crystal & space group & case & functional & remark & result \\
\hline
Mo5MgS & P4/mmm & (112) surface & ML-RPBE & - & DFT-RPBE OH adsorption energy -1.28 eV \\
C10 Ce1 Hf12 N1 & #12 & (131) slab & an ML model of the study of adsorption in HSE06 (starting from r2SCAN's structures) & - & HSE06 adsorption energy of O -2.52 eV \\
Mg–Al–Si–O glass (25.3 at.% Mg, 11.4 at.% Al, 7 at.% Si and 56.3 at.% O) & - & - & ML-r2SCAN & a learned potential made the glass & per-atom formation energy -2.94 eV/atom \\
oxygen in nickel at 800 K & - & - & ML-r2SCAN & - & segregation free energy at grain boundaries (ΔF$_{seg}$) -1.28 eV \\
GeSbTe glass (atomic ratio Ge:Sb:Te = 16:26:58) & - & - & ML-r2SCAN+D3 & a learned potential made the glass & predicted E$_{g}$ excluding tail states 0.95 eV \\
Fe4 Ga12 K2 Sn4 Tl1 Zn1 & #59 & - & ML-r2SCAN & - & predicted bandgap 0.00 eV \\
Ga2 Hf1 Sc1 & #166 & neutral Ga vacancy (V$_{\mathrm{Ga}}$), Ga-rich regime & ML-r2SCAN & - & ΔE$_{f}$ 2.08 eV \\
Si1 Tc2 & #139 & (001) slab & ML-r2SCAN & - & workfunction 4.78 eV \\
Fe1 Sn4 & #123 & (001) slab & ML-r2SCAN & - & surface energy γ 0.54 J m⁻² \\
Mg3P2 & P-3m1 & - & ML-r2SCAN & - & CBM effective mass 0.38 m₀ \\
Cs6Sr2HgBi6 & Cmc21 & - & ML-r2SCAN+rVV10 & without LO-TO splitting & highest Γ-point phonon frequency 154 cm⁻¹ \\
Ta$_{2}$GaC(0001) contact on rhombohedral ZrS$_{2}$(0001) & - & - & ML-r2SCAN+rVV10 with HSE06 band edges & this method failed a lab check & n-type SBH 0.24 eV \\
Ge$_{11}$BiH$_{24}$C$_{22}$N$_{2}$ & #4 & - & ML-r2SCAN+rVV10 & - & effective mass of a hole (m*$_{h}$) 3.11 m₀ \\
As1 Cd1 Ga1 Se1 & #160 & As-on-Se antisite defect (As$_{\mathrm{Se}}$), at the defect's most favorable μ limit & ML-r2SCAN+rVV10 with HSE06 band edges & further charges may be stable & defect formation energy at mid-gap 0.49 eV \\
Si(111) with a ZrIr$_{3}$ overlayer, with interfacial P & - & - & ML-r2SCAN & - & interfacial energy γ -0.35 J m⁻² \\
bilayer TaNbS4 & - & - & ML-r2SCAN+rVV10 & this method failed a lab check & separation work 0.368 J m⁻² \\
Co2 Mn1 Ru2 Si2 V1 & #8 & - & ML-PBEsol & - & shear modulus μ 103 GPa \\
I4/mcm SrS2(112) on Pm-3m CsCl(110) & - & - & ML-r2SCAN+rVV10 with HSE06 band edges & - & valence band offset (SrS$_{2}$ relative to CsCl) 3.42 eV \\
Li2SnPu(PO4)2 & P21/m & (10-2) surface & ML-r2SCAN+U & - & IP 4.65 eV \\
Al15 As8 Ba8 Rh1 & #5 & - & ML-r2SCAN+rVV10 & - & formation enthalpy -0.75 eV/atom \\
crystalline Mo$_{3}$WN$_{4}$/a-HfO$_{2}$, interfacial oxygen 4.5 nm⁻² & - & - & ML-r2SCAN & a learned potential made the glass; this method failed a lab check & effective work function 4.97 eV \\
Rh & Fm-3m & dilute Ba solute & ML-r2SCAN & - & solution enthalpy referenced to the pure solute element 4.06 eV \\
Ta4MnGe & P4/mcc & (111) surface & ML-RPBE & - & O adsorption energy (RPBE) -2.49 eV \\
I3 O9 Y1 & #173 & - & ML-r2SCAN & - & effective mass of a hole (m*$_{h}$) 9.6 m₀ \\